ML-r²SCAN gives a ZrOs2 contact to cadmium telluride (110) an interfacial energy of 0.88 J m⁻².
ML-r2SCAN+rVV10 with HSE06 band edges gives cadmium (0001) bonded to potassium bromide (001) an n-type Schottky barrier of 2.37 eV.
ML-HSE06 + SOC gives the Al0.3125Ga0.6875As0.9375P0.0625/gallium arsenide heterojunction, pseudomorphic on Ge(110) (remark: this method failed a lab check) a band offset VBM(Al0.3125Ga0.6875As0.9375P0.0625) − VBM(GaAs) of -0.20 eV.
ML-DD-RSH-CAM predicts that H_{i} in Zn2Ti3O8 (No. 212) (remark: further charges may be stable) has an ε(+/0) − Ev of 4.68 eV.